Estimates, from a fitted model

# ML-estimated energy gap [eV]; ML-estimated elastic modulus [GPa]
Rb0.9Si0.1H: 3.50 17.8
AsMg2O6: 5.34 116
Kr0.99Cr0.01: 10.82 3.83
AsBr3F6: 2.84 14.5
O3TbYb: 4.21 194
BaF3K: 10.03 49.2
AsCuLaO5: 2.86 113
Zr0.3Rb2Se0.7I2Cl4: 1.93 16.5
CCl2STe: 2.35 17.7
La1.2Sr2.7Re0.1Ru0.9O7.31: 1.47 136
CoO7Pr3: 1.37 146
I4/mmm Gd1.6Sr0.4NiS4.08: 1.22 95
LaCr0.4Sc0.6O3 (Pnma, no. 62): 3.22 219
NaCd4Ga5Se12: 2.26 43.5
Zn2Ag2S3: 2.09 56
InKO2: 3.81 136
FeSbSe: 0.26 202
CdCsTe3Y (Cmcm, no. 63): 1.83 30.2
HgO4SnSr: 3.00 116
NO8Sr8Y: 3.69 130
F4FeTl: 3.16 50.0
Ga0.61In0.39N: 2.06 214
La2Ru0.1Mn0.9S2O2: 1.70 99
Cl6Cs2O18Pt: 3.35 21.5